Note: every value here is a machine-learned estimate of the named method's result; none was calculated or measured. Some random noise has been added.

The ML-estimated r2SCAN number for the relaxed separation energy per unit area of the Ta(110)/wurtzite-type BeO(11-20) interface after the addition of a sheet density of 9.0e14 P atoms per cm² (remark: not checked against measurements) is 0.19 J/m².
For the interfacial work of separation (both surfaces relaxed, impurity retained by the one that binds it more strongly) for NiAl(110) on NiSi(111) (MnP structure) with F at 0.11 monolayer coverage trapped beneath the film (remark: not checked against measurements), the ML-estimated r2SCAN value is about 2.06 J/m2.
The relaxed separation energy per unit area that ML-estimated r2SCAN+rVV10 assigns to In(101) on TaN-ended ε-Fe2N-type Ta2N(11-21) with N at 5.9 atoms per nm² between them (remark: this method has passed no lab check, and failed one on pairs that react) is 1.0 J/m2.
ML-estimated r2SCAN+rVV10 | Pd(001) on MoO2(-101) (tugarinovite structure) with S at 1/3 monolayer coverage trapped beneath the film (remark: this method has passed no lab check, and failed one on pairs that react) | film-substrate work of separation (including relaxation, with the impurity remaining on the surface where it is more stable) | 0.5 J/m2
Q: What is the ML-estimated r2SCAN+rVV10 relaxed work of adhesion for the NiAl(110)/Hf-ended orthorhombic perovskite-type SrHfO3(101) interface with 9.0 C atoms per square nanometre (remark: this method failed a lab check: a work of adhesion's change between two substrates)? A: 1.61 J/m2.
The value we adopt for the ML-estimated r2SCAN relaxed adhesion energy (work per area to split the interface, minimized over which surface keeps the impurity) of the TiN(001)/Si2N2O(110) (sinoite structure) interface after the addition of an amount of O equivalent to 0.18 ML (remark: not checked against measurements) is 1.2 J/m².
The ML-estimated r2SCAN+rVV10 data give the interfacial work of separation for the interface between Mg(0001) and W-ended CuAl2-type W2B(001) containing H at an areal density of 10.3 nm^-2 (remark: this method has passed no lab check, and failed one on pairs that react) as 2.13 J/m².
For TiN(001) in contact with Ti-ended Ti3SiC2(0001) (312 MAX structure) across an interface containing an amount of C equivalent to 1/4 ML (remark: not checked against measurements), the relaxed interfacial work of separation at the ML-estimated r2SCAN level of theory is 1.7 J/m².
The short answer is that the ML-estimated r2SCAN+rVV10 work of separation (relaxed, with the impurity staying on whichever surface gives the lower energy) for rutile-type MgF2(110) covered first with 3/4 ML of F and then with In(101) (remark: this method failed a lab check: a work of adhesion's change between two substrates) is 0.97 J/m2.
Note on the TiN(001)/fluorite-type ThO2(111) interface with N at 9.5 atoms per nm² (remark: not checked against measurements): relaxed work of separation with ML-estimated r2SCAN is 0.4 J/m2.
For a system consisting of Ag(001) deposited over a sheet density of 5.0e14 Cr atoms per cm² on ZnO(10-10) (wurtzite structure) (remark: this method failed a lab check: a work of adhesion's change between two substrates), the ML-estimated r2SCAN+rVV10 film-substrate work of separation (including relaxation, with the impurity remaining on the surface where it is more stable) is 2.13 J/m².
With exchange and correlation described by ML-estimated r2SCAN+rVV10, the relaxed separation work (lower of the values for leaving the impurity on the film or on the substrate) for the K(110)/Ta2C(01-11) (anti-CdI2 structure) interface after the addition of H at 1.6 atoms per nm² (remark: this method has passed no lab check, and failed one on pairs that react) is 0.7 J/m².
The value we adopt for the ML-estimated r2SCAN work of separation of the Ag(111)/MgAl2O4(001) (spinel structure) stack with 4.6 atoms/nm² of B between the layers (remark: not checked against measurements) is about 0.3 J/m2.
We consider SrMoO3(110) (cubic perovskite structure) covered first with 7.2 F atoms per square nanometre and then with In(101) (remark: not checked against measurements), for which the ML-estimated r2SCAN relaxed interfacial work of separation is about 0.3 J/m².
Checked the ML-estimated r2SCAN work of separation for the Ir(111)/In2O3(0001) (corundum structure) interface with 12.7 O atoms per square nanometre (remark: not checked against measurements) and got about 0.4 J/m2.
We report the ML-estimated r2SCAN+rVV10 work of separation (relaxed, with the impurity staying on whichever surface gives the lower energy) for the V(110)/Y2O3(110) (bixbyite structure) stack with N at 0.58 monolayer coverage between the layers (remark: this method failed a lab check: a work of adhesion's change between two substrates) as about 1.58 J/m2.
